Surrogate-model predictions

When the -1 state of the interstitial Cr atom in SiGe (ordered zinc-blende) is calculated with ML-predicted HSE06, the migration enthalpy is 0.79 eV.